Estimated by a model fitted to DFT

{"compound": "4H-SiC", "system": "V_C-mediated Cd_C diffusion, q = -2", "method": "surrogate r2SCAN", "migration barrier [eV]": 4.46}